Surrogate-model predictions

Compound; Method; Remark; Result
YZn(110) (Pm-3m) deposited on Ni3C(01-12) (R-3c); ML-predicted r2SCAN+rVV10; -; separation work 3.8 J m-2
Co(10-10) (P63/mmc) deposited on Si3Ge(110) (P-4m2) [diamond structure (100)]; ML-predicted r2SCAN+rVV10; this method failed a lab check: work of separation; separation work 3.2 J m-2
TiSi-terminated Mn5Si3-structured Ti5Si3(0001) with a Na(110) overlayer; ML-predicted r2SCAN+rVV10; this method has passed no lab check, and failed one on pairs that react; ideal work of separation (W_sep) 1.2 J m-2
SnSe(100) (Pnma) deposited on BeSe(110) (F-43m); ML-predicted r2SCAN+rVV10; -; separation work 0.3 J m-2
TbNiSb(100) (F-43m) deposited on RuAs2(101) (Pnnm); ML-predicted r2SCAN+rVV10; -; separation work 2.5 J m-2
YMg(100) (Pm-3m) deposited on Sc2Se3(001) (Fddd); ML-predicted r2SCAN+rVV10; this method failed a lab check: work of separation; separation work 1.7 J m-2
C-terminated antiperovskite-structured Ti3AlC(001) with a Pt(001) overlayer; ML-predicted r2SCAN+rVV10; this method has passed no lab check, and failed one on pairs that react; ideal work of separation (W_sep) 4.8 J m-2
Ru(10-10) (P63/mmc) deposited on LaNi2(111) (Fd-3m); ML-predicted r2SCAN+rVV10; -; separation work 4 J m-2
VB(010) (Cmcm) deposited on CdGeAs2(101) (I-42d); ML-predicted r2SCAN+rVV10; this method failed a lab check: work of separation; separation work 2.6 J m-2
Pb(111) (Fm-3m) deposited on CdSe(110) (F-43m); ML-predicted r2SCAN+rVV10; this method failed a lab check: work of separation; separation work 0.5 J m-2
Fd-3m SrPd2(100) on Pnnm RuAs2(101); ML-predicted r2SCAN+rVV10; this method failed a lab check: work of separation; separation work 2.3 J m-2